Estimates, from a fitted model

Columns: ML-estimated Debye temperature [K]; ML-estimated volume per atom [Å^3]; ML-estimated linear thermal expansion coefficient [×10⁻⁶ K⁻¹]; ML-estimated enthalpy of formation ΔH_f [eV atom⁻¹]; ML-estimated Young's modulus [GPa]
In$_{2}$N: 256 18.3 14 0.04 92
LaAgPd4: 273 18.2 12 -0.55 132
Pnma CuP$_{3}$: 427 17.5 8 -0.16 123
AlErMn: 303 19.6 13 -0.34 118
Ge$_{1.928}$Sb$_{1.62}$P$_{0.2}$Se$_{4.64}$Pb$_{0.613}$: 186 26 14 -0.31 42.7
Lu$_{3}$ScSn$_{12}$: 196 25 17 -0.47 61
NdCdNi4: 307 15.0 13 -0.31 136
Sc$_{2.9}$Ga$_{0.1}$TbO: 358 20 12 -1.39 123